Formula	Space group	Method	Electron effective mass [electron masses]
monoclinic Na₂ZnNiF₆	#14	ML-r2SCAN+U	4.6
BaReH9	P-31m	ML-DFT (r2SCAN)	1.20